{"formula": "BaCrAl6", "sg": "P4/mmm", "xc": "ML-r²SCAN", "room-temperature resistivity [uOhm cm]": 32.2}
{"formula": "Rb2KPd9Au6", "sg": "Cmmm", "xc": "ML-r²SCAN", "room-temperature resistivity [uOhm cm]": 18.4}
{"formula": "Nd3AlGe3", "sg": "Cmcm", "xc": "ML-PBEsol + SOC", "room-temperature resistivity [uOhm cm]": 79}
{"formula": "ZrMn5Al7", "sg": "Imm2", "xc": "ML-r²SCAN", "room-temperature resistivity [uOhm cm]": 82}
{"formula": "BaFe2B2", "sg": "I4/mmm", "xc": "ML-r²SCAN", "room-temperature resistivity [uOhm cm]": 43.8}
{"formula": "ScV6Ru2Au", "sg": "Pna21", "xc": "ML-r²SCAN", "room-temperature resistivity [uOhm cm]": 83}
{"formula": "Sc6Sn2N", "sg": "Fm-3m", "xc": "ML-r²SCAN", "room-temperature resistivity [uOhm cm]": 76}
{"formula": "Zr4SbC", "sg": "I-4m2", "xc": "ML-r²SCAN", "room-temperature resistivity [uOhm cm]": 63}
{"formula": "TmNiN2", "sg": "Amm2", "xc": "ML-PBEsol", "room-temperature resistivity [uOhm cm]": 49}
{"formula": "MnFeB2", "sg": "P21/m", "xc": "ML-PBEsol", "room-temperature resistivity [uOhm cm]": 26.7}
{"formula": "Ca2Al3Si", "sg": "R-3m", "xc": "ML-r²SCAN", "room-temperature resistivity [uOhm cm]": 16.1}
{"formula": "Sc4In3Ag", "sg": "Cmmm", "xc": "ML-r²SCAN", "room-temperature resistivity [uOhm cm]": 33.9}
{"formula": "SrTl2", "sg": "Fd-3m", "xc": "ML-PBEsol + SOC", "room-temperature resistivity [uOhm cm]": 26.0}
{"formula": "Cu3BaTa4O12", "sg": "Im-3", "xc": "ML-r²SCAN", "room-temperature resistivity [uOhm cm]": 40.0}
{"formula": "PtMg3", "sg": "Pm-3m", "xc": "ML-PBEsol + SOC", "room-temperature resistivity [uOhm cm]": 7.6}
{"formula": "Ti3ZrN4", "sg": "Cmmm", "xc": "ML-r²SCAN", "room-temperature resistivity [uOhm cm]": 20.5}
{"formula": "ordered Sn0.75Si0.25", "sg": "P-1", "xc": "ML-r²SCAN", "room-temperature resistivity [uOhm cm]": 26.5}
{"formula": "LuBe7Cu7Ge9", "sg": "Cmcm", "xc": "ML-r²SCAN", "room-temperature resistivity [uOhm cm]": 21.3}
{"formula": "PrCo2Ru3", "sg": "P6/mmm", "xc": "ML-r²SCAN", "room-temperature resistivity [uOhm cm]": 49}
{"formula": "Mg11Rh2", "sg": "I-43m", "xc": "ML-r²SCAN", "room-temperature resistivity [uOhm cm]": 20.4}
{"formula": "LiSr4Tm3Pt8", "sg": "R-3m", "xc": "ML-r²SCAN", "room-temperature resistivity [uOhm cm]": 11.5}
{"formula": "CsSn3Se6", "sg": "P-31m", "xc": "ML-r²SCAN", "room-temperature resistivity [uOhm cm]": 105}
{"formula": "Ba4GaFeCuAu", "sg": "P-6m2", "xc": "ML-r²SCAN", "room-temperature resistivity [uOhm cm]": 97}
{"formula": "Hf4CuP3", "sg": "Pmm2", "xc": "ML-r²SCAN", "room-temperature resistivity [uOhm cm]": 34.0}
{"formula": "AcHf4In5S9", "sg": "P-1", "xc": "ML-r²SCAN", "room-temperature resistivity [uOhm cm]": 77}
{"formula": "ThSiTePd2Se4", "sg": "P4mm", "xc": "ML-r²SCAN", "room-temperature resistivity [uOhm cm]": 60}
{"formula": "Cr3NiIr4", "sg": "Immm", "xc": "ML-r²SCAN", "room-temperature resistivity [uOhm cm]": 26.6}
{"formula": "La3Dy2Se6", "sg": "C2/m", "xc": "ML-r²SCAN", "room-temperature resistivity [uOhm cm]": 35.6}
{"formula": "CaPt2Rh5Au5", "sg": "Fmmm", "xc": "ML-r²SCAN", "room-temperature resistivity [uOhm cm]": 29.4}
{"formula": "VAl12", "sg": "Im-3", "xc": "ML-r²SCAN", "room-temperature resistivity [uOhm cm]": 22.3}
{"formula": "ordered CaIn0.8Al0.2", "sg": "Cmmm", "xc": "ML-r²SCAN", "room-temperature resistivity [uOhm cm]": 18.4}
{"formula": "SrTiPt2Al", "sg": "I-4m2", "xc": "ML-PBEsol + SOC", "room-temperature resistivity [uOhm cm]": 70}